These calculated values have been blurred a little, so none is exact.

Density functional theory with approximate DFT-HSE06 puts the binding energy (positive if they attract) (between neutral defects) for a Ti_{Mg}-Li_{Mg} pair in periclase (MgO) at about 4.76 eV.
Next is Li on Ga's site next to Li on Ga's site in wurtzite GaN (P63mc) (remark: Li_Ga–Li_Ga(-4) may not be converged), where approximate DFT-HSE06 puts the binding energy (positive if they attract) (Li_Ga(-2) + Li_Ga(-2) → Li_Ga–Li_Ga(-4)) at -2.05 eV.
The approximate DFT-r2SCAN prediction for the segregation energy (from the interior of In0.5Al0.5As) of an interstitial fluorine atom at the interface of In0.5Al0.5As grown on (001)-oriented InP (impurity sheet density 0.72×10¹⁴ cm⁻²) is about 0.07 eV.
Within approximate LDA (VASP, on a learned potential's structure, mesh ang: 32), the segregation energy per defect for a (21-30) GB in Ru with O inserted in interstice 1 comes to -2.3 eV.
For B on Al's site next to Hf on Al's site in wurtzite AlN (P63mc), we find the approximate PBE0 transition level above valence band (0/-1) to be about 5.0 eV.
If you need the upper bound on the migration barrier (in all three dimensions) for P hopping between interstitial positions in α-quartz GeO2 (5+ charge state), approximate DFT-r2SCAN gives about 2.84 eV.
Note that the approximate HSE06 (Ansatz, unrelaxed) segregation energy from the bulk for the As-doped a-Ti0.50Si0.50/Si contact (wide sample 5, dopant on Si site 11 in the film, next to 4 Ti + 3 Si) is about -0.47 eV.
Entry for Pd migration by the vacancy mechanism in Cu (Fm-3m, fcc, on Cu's site, paired with a vacancy of Cu): approximate DFT-r2SCAN top of the highest hop in which the guest moves = 1.12 eV.
Question: For a V_{B}-C_{B} pair in h-BN (#194), what is the transition level above valence band (0/-1) in approximate DFT-HSE06? Answer: 2.42 eV.
When Ni migration by the vacancy mechanism in Ti (P63/mmc, hcp, on Ti's site, paired with a vacancy of Ti) is treated with approximate DFT-r2SCAN, the vacancy formation energy is 2.36 eV.
Note that the approximate DFT-r2SCAN energy relative to the main interface site (in place of In, in the seventh atomic layer of InP) for tin substituted for gallium or indium at the interface between In0.5Ga0.5As and the InP(001) substrate (impurity sheet density 1.43×10¹⁴ cm⁻²) is about 0.14 eV.
Evaluating the binding energy (positive if they attract) (Fermi level at the conduction band's bottom) for a Mg_{Hf}-La_{Hf} pair in ZrHfO4 (#7, long-range-ordered alloy) with approximate DFT-HSE06 gives -0.2 eV.
